Learned estimates of DFT results for possibly hypothetical materials.

Q: What does ML-r2SCAN+rVV10 give for CsCa2Br5 (No. 71)?
A: The conduction-band effective mass is 0.72 mₑ.

Q: What does ML-HSE06 with spin-orbit coupling where it matters, over all directions give for MgBe2S3 (No. 36)?
A: The conduction-band effective mass is 0.46 mₑ.